ZrSiSe/1L-SnSe2 | ML-r2SCAN+rVV10 with HSE06 band edges (remark: this method failed a lab check) | n-SBH 0.21 eV